Compound & Functional & Remark & V_t shift [V] \\
\hline
(Sr,Nd)O_x-inserted amorphous SiO₂/HfO₂ (inserted cations: 75% Sr, 25% Nd) & ML-DFT (r2SCAN) & a learned potential made the glass; this method failed a lab check; the HfO2 is largely crystalline & -1.045 \\
amorphous SiO2/HfO2 with an oxide layer of 75% Lu and 25% Bi & ML-DFT (r2SCAN) & a learned potential made the glass; this method failed a lab check; the HfO2 is largely crystalline & -0.414 \\